ScBe₃C in Pm3̄m, #221 by ML-r2SCAN+rVV10 -> shear modulus G 130 GPa
bilayer ZnAl2Se4 (group 186) by ML-r2SCAN+rVV10 (remark: this method failed a lab check) -> separation energy per unit area 0.323 J/m^2
Mg3(PS4)2·H2S in P21/c by ML-r2SCAN meta-GGA -> formation enthalpy -0.81 eV per atom
SrBe₂P₂ in I4/mmm, #139, migration of the beryllium interstitial, ion charge: 2, path: the easiest by ML-HSE06 on a learned potential's paths -> migration barrier Em 0.60 eV
Y6Ga5Cu in Cmmm, (132) surface by ML-r2SCAN meta-GGA -> work function Φ 3.57 eV
Sc₄GdN₅ in R3̄m, #166 by ML-r2SCAN+rVV10 -> shear modulus G 148 GPa
CaSiO₃ (monocalcium silicate) in Pnma, #62, (100) facet, from the bulk band edges by ML-r2SCAN meta-GGA -> ionization potential 7.03 eV
Sc₂GeS in C2/c, #15, neutral vacant sulfur site, under sulfur-rich conditions by ML-r2SCAN meta-GGA -> E_form 4.96 eV
junction between InSb₀.₁₂₅As₀.₈₇₅ and CdS, (110) orientation, at the in-plane lattice constant of InP by ML-HSE06 + SOC (remark: this method failed a lab check) -> conduction-band edge of CdS above that of InAs₀.₈₇₅Sb₀.₁₂₅ 0.15 eV
ErAs on a ZnSe(110) substrate by ML-r2SCAN meta-GGA -> interface energy E_int -0.29 J/m^2
(110) RhCuGe₂ surface in Fm3̄m, #225 by ML-r2SCAN meta-GGA -> E_surf 0.53 J/m^2
C₈H₁₂CaN₂O₈ in P2₁/c, #14 by ML-HSE06 hybrid DFT -> estimated band gap Eg 5.79 eV
GeTe (germanium(II) telluride) in Cmc2₁, #36, (010) facet, from the bulk band edges by ML-HSE06 hybrid DFT -> ionization potential 4.62 eV
LiCuO₂ in R3̄m, #166 by ML-HSE06 hybrid DFT -> estimated band gap Eg 2.36 eV
Zr6Ru5Cu in Immm by ML-r2SCAN meta-GGA -> resistivity ρ at 300 K 23.2 μΩ-cm
Ca₂I₅Cl in C2, #5 by ML-r2SCANh (remark: without LO-TO splitting) -> maximum zone-center phonon frequency (no LO-TO splitting) 237 1/cm